Machine-learning estimates, not calculations

Q: What does ML-r²SCAN+rVV10 give for I4/mcm Ni2B(110) on C2/m Ni3Sn4(20-1)?
A: The work of separation is 3.33 J m⁻².

Task: estimate the ML-r²SCAN+rVV10 result for Fm-3m Rh(110) on P6/mmm TaB2(10-11).
Answer: work of separation 4.22 J m⁻²

Q: What does ML-r²SCAN+rVV10 give for the SrMg (110)/TiO2 (110) (P4_2/mnm) interface (remark: this method failed a lab check: work of separation)?
A: The work of separation is 1.97 J m⁻².

Q: What does ML-r²SCAN+rVV10 give for the TaB (010)/BaMg2P2 (0001) interface (remark: this method failed a lab check: work of separation)?
A: The work of separation is 2.07 J m⁻².

Task: estimate the ML-r²SCAN+rVV10 result for the ZrRh3 (110)/V3Sb (110) interface.
Answer: work of separation 6.19 J m⁻²

Q: What does ML-r²SCAN+rVV10 give for the MgAg (110)/Ru (0001) interface?
A: The work of separation is 3.09 J m⁻².

Q: What does ML-r²SCAN+rVV10 give for Mg (0001) on a PdCoO2 (01−11) substrate (remark: this method has passed no lab check, and failed one on pairs that react)?
A: The work of separation is 3.2 J m⁻².

Task: estimate the ML-r²SCAN+rVV10 result for I41/amd YSi2(001) on Immm LiC(101) (remark: this method failed a lab check: work of separation).
Answer: work of separation 0.47 J m⁻²

Q: What does ML-r²SCAN+rVV10 give for the Ti2AlC (0001)/YCuS2 (100) interface (remark: this method failed a lab check: work of separation)?
A: The work of separation is 2.2 J m⁻².

Q: What does ML-r²SCAN+rVV10 give for Pm-3m ScAl3(110) on P43212 Cu2S(101) (remark: this method failed a lab check: work of separation)?
A: The work of separation is 2.01 J m⁻².

Q: What does ML-r²SCAN+rVV10 give for P4/mmm FePd(101) on P-4m2 HgCdTe2(001) [zincblende (100)] (remark: this method failed a lab check: work of separation)?
A: The work of separation is 1.31 J m⁻².

Q: What does ML-r²SCAN+rVV10 give for the Pt2Ge3 (100)/Hf (10-10) interface?
A: The work of separation is 4.08 J m⁻².

Q: What does ML-r²SCAN+rVV10 give for Pm-3m YAg(110) on Pbcn BiVO4(010) (remark: this method failed a lab check: work of separation)?
A: The work of separation is 2.35 J m⁻².

Q: What does ML-r²SCAN+rVV10 give for the ThNi2 (10-10)/Pd3B (001) interface?
A: The work of separation is 3.38 J m⁻².

Q: What does ML-r²SCAN+rVV10 give for Cmcm YSi(111) on P63/mmc Mo2GaC(10-12)?
A: The work of separation is 2.73 J m⁻².

Task: estimate the ML-r²SCAN+rVV10 result for Fm-3m PtIn2(110) on I-4 BPO4(100) (remark: this method failed a lab check: work of separation).
Answer: work of separation 0.4 J m⁻²